Q: What does ML-DFT (r2SCAN) give for GaTiO3F (P4/m)?
A: The electron polaron effective mass is 10.1 m₀.

Q: What does ML-DFT (r2SCAN) give for KAgPOF5 (Ima2)?
A: The r²SCAN bandgap excluding SOC is 3.30 eV.

Q: What does ML-DFT (r2SCAN) give for VRuIrCo (#47)?
A: The ε″ (interband, 1 eV) is 63.

Q: What does ML-DFT (r2SCAN) give for LiH4Ge4O6 (#156)?
A: The second-order elastic constant C13 is 12 GPa.

Q: What does ML-hybrid DFT (HSE06) give for the (0 1 1) EuMg5Si6N12 surface (#2) (from the bulk band edges)?
A: The electron affinity χ is 1.21 eV.

Task: estimate the ML-DFT (r2SCAN) result for La3Se4F (#115).
Answer: ρ 6.09 g/cm³

Q: What does ML-DFT (r2SCAN) give for SnRhPt2B (P4/mmm)?
A: The spectral reflectance R(λ) at 650 nm is 55.0 %.

Task: estimate the ML-DFT (r2SCAN) result for La2CuNi4As3 (#115).
Answer: ρ_0 × λ 19.2 ×10⁻¹⁶ Ω m²

Q: What does ML-DFT (r2SCAN) give for LaNiPtSn2 (P21/m)?
A: The ρλ along the most favorable axis is 11.9 ×10⁻¹⁶ Ω m².

Task: estimate the ML-DFT (r2SCAN) result for the (0 1 1) Pd(TeO3)2 surface (#14).
Answer: estimated energy gap at the surface 0.69 eV

Task: estimate the ML-DFT (r2SCAN) result for ordered Zr0.5Ti0.5Co3 (#225).
Answer: ε_2 at 633 nm 37.3

Q: What does ML-DFT (r2SCAN) give for CaCuScTe2S (Cmcm)?
A: The α_el is 25.1 Å³ per formula unit.

Task: estimate the ML-r2SCAN with HSE06's shift result for amorphous Nb38Al32La30 oxide (remark: a learned potential made the glass; this method failed a lab check).
Answer: refractive index n at λ = 633 nm 2.012

Q: What does ML-r2SCAN with spin–orbit coupling give for Cd14SnTe16 (I-42m)?
A: The E_g (r2SCAN+SOC) is 0.56 eV.

Q: What does ML-DFT (r2SCAN) give for CaPdAu2Ga4 (#166)?
A: The second-order elastic constant C33 is 77 GPa.

Task: estimate the ML-DFT (r2SCAN) result for ordered K1.5Rb0.5Mo2O7 (#2).
Answer: atomization energy per atom 5.24 eV/atom